Machine-learning estimates, not calculations

Formula & Functional & Separation work [J/m²] \\
\hline
cubic ZrO$_2$(111)/rhombohedral KPrS$_2$(10$\bar{1}$4) & ML-predicted r²SCAN+rVV10 & 0.55 \\